Ag(001) on a LiTaO3(11−20) substrate
functional: ML-r2SCAN+rVV10 with HSE06 band edges
electron Schottky barrier: 1.14 eV

Ni(001) on a PbWO4(001) substrate
functional: ML-r2SCAN+rVV10 with HSE06 band edges
electron Schottky barrier: 1.58 eV

Ni(111) on Ta3N5(110) (pseudobrookite structure)
functional: ML-r2SCAN+rVV10 with HSE06 band edges
electron Schottky barrier: 0.51 eV

Au(111) on a Ca-ended CaSnO3(010) substrate
functional: ML-r2SCAN+rVV10 with HSE06 band edges
electron Schottky barrier: 1.62 eV

Au(001) on ThO2(111) (fluorite structure)
functional: ML-r2SCAN+rVV10 with HSE06 band edges
electron Schottky barrier: 3.19 eV

Bi(0001) on a ScPO4(100) substrate
functional: ML-r2SCAN+rVV10 with HSE06 band edges
electron Schottky barrier: 1.91 eV

Pb(111) on a Sr-ended SrZrO3(101) substrate
functional: ML-r2SCAN+rVV10 with HSE06 band edges
electron Schottky barrier: 2.16 eV

Cr(110) on a HfGeO4(001) substrate
functional: ML-r2SCAN+rVV10 with HSE06 band edges
electron Schottky barrier: 1.86 eV